In addition, the ML-estimated conduction-band effective mass of Tm3GdS6 is 1.1 m₀.